# A fitted model's guesses (not first-principles results)

ML-r2SCAN predicts that amorphous Al2O3 covered by CrMn (remark: a learned potential made the glass) has a unrelaxed work of separation of 2.41 J/m².
ML-RPBE gives the (111) surface of CaV2 (Fd-3m) an adsorption energy of H by RPBE of -0.69 eV.
ML-HSE06 predicts that Mg on In's site in CdIn2GeAs4 (I-42m) (remark: further charges may be stable) has a transition level above valence band (0/-1) of 0.02 eV.
ML-HSE06 gives a vacant scandium site (VSc) in Sc6Al4O15 (No. 146) (remark: further charges may be stable) a transition level above valence band (0/-1) of 1.22 eV.
ML-r2SCAN gives amorphous SiO2/HfO2 with a mixed-oxide dipole layer (50% Ho, 50% Sc) (remark: a learned potential made the glass; this method failed a lab check; the HfO2 is largely crystalline) a threshold shift of -0.247 V.
ML-r2SCAN+rVV10 with HSE06 band edges gives the SrGd2O4(100)/GdNbO4(010) heterointerface (remark: 4f levels left out) a valence offset (film less substrate) of 1.66 eV.
ML-PBEsol predicts that Hg2AgHf5 (No. 132) has a predicted band gap of 0.00 eV.
ML-RPBE gives the (02-21) facet of Zn2AsS (No. 166) an adsorption energy of N by RPBE of 1.29 eV.
ML-r2SCAN with HSE06's shift gives amorphous Cu79Mg12La9 oxynitride with 6% N (remark: a learned potential made the glass; this method failed a lab check) a predicted Tauc gap of 3.27 eV.
ML-r2SCAN+rVV10 gives Hg2BiI2 (No. 2) a mean electron effective mass of 0.35 m_e.
ML-HSE06 predicts that a vacant indium site (VIn) in GaInMgO4 (No. 15) (remark: further charges may be stable) has a transition level above valence band (+1/0) of 1.13 eV.
ML-r2SCAN predicts that Nb5Y11O28 (No. 6) has a hole mass of 5.5 m_e.
ML-r2SCAN+rVV10 predicts that ThOsS4 (2L) (remark: this method failed a lab check) has a work of separation of 0.354 J/m².
ML-RPBE predicts that the (001) facet of Co2Al2La3 (No. 71) has an adsorption energy of N by RPBE of -1.51 eV.
ML-r2SCAN+rVV10 predicts that a MgSe(100)/Ta3AlC2(0001) junction (remark: this method failed a lab check) has a work of separation of 2.06 J/m².
ML-r2SCAN+rVV10 gives RbCsSe (No. 129) a mean electron effective mass of 0.31 m_e.
ML-r2SCAN gives Hf2Pd4ZnGa (P-3m1) a shear modulus of 49 GPa.
ML-r2SCAN+rVV10 gives TmBaCs2S4 (No. 10) a hole mass of 1.47 m_e.
ML-r2SCAN+rVV10 gives a NdZn(110)/Se(10-10) junction (remark: this method failed a lab check) a work of separation of 3.04 J/m².
ML-r2SCAN+rVV10 with HSE06 band edges predicts that P-3m1 Ac2O3(0001) on Fd-3m Ge(110) has a valence offset (film less substrate) of -3.07 eV.
ML-r2SCAN predicts that Ta3Co3AlGeAs (C2221) has a shear modulus of 115 GPa.
ML-r2SCAN+rVV10 gives a-Bi16Al13Si9.2O61.8 (remark: a learned potential made the glass) a Young's modulus of 69 GPa.
ML-r2SCAN gives Co6Ir4Rh5W5 (Cmcm) a predicted band gap of 0.00 eV.
ML-r2SCAN and HSE06 gives CaFeF4 (C2/c) a static dielectric constant of 8.1.
ML-PBEsol predicts that Nb2TiLa (No. 216) has a shear modulus of 16.2 GPa.
ML-HSE06 predicts that V on Cu's site in Cu2V2SeS3 (C2) (remark: further charges may be stable) has a transition level above valence band (+1/0) of 1.14 eV.
ML-r2SCAN+rVV10 with HSE06 band edges gives the 1L GeSe/Rh(100) interface (remark: this method failed a lab check) an electron barrier of 0.64 eV.
ML-r2SCAN+rVV10 gives Rb2Ge3P3 (C2/m) a predicted band gap of 1.55 eV.
ML-r2SCAN+rVV10 gives the (121) facet of Ge7OsTe16 (No. 82) a surface energy of 0.38 J/m2.
ML-r2SCAN gives the (100) surface of GaAl3O6 (I41/amd) a surface energy of 1.53 J/m2.
ML-HSE06 predicts that the (001) facet of PtK2Te2 (No. 71) (from the bulk band edges) has an ionization energy of 2.76 eV.
ML-r2SCAN+rVV10 predicts that PaAuCu2Cl8 (No. 2) has a predicted band gap of 0.82 eV.